Approximate values from a learned model for known or invented materials:

Task: estimate the ML-r2SCAN+U and HSE06 result for NbZn6Mo6O20 in Cc.
Answer: maximum thickness-shear electromechanical coupling coefficient k² 0.8 %

Task: estimate the ML-DFT (r2SCAN) result for ZnLi2Si3O8 in P21, monoclinic.
Answer: maximum thickness-shear electromechanical coupling coefficient k² 0.9 %